C15H13La3O2 (space group P-1) | ML-DFT (r2SCAN) | r2SCAN gap without SOC 2.6 eV